# Surrogate-model predictions for real and hypothetical materials

Q: What does ML-r2SCAN give for Zr3Zn3Al in Imm2, no. 44?
A: The bulk modulus is 111 GPa.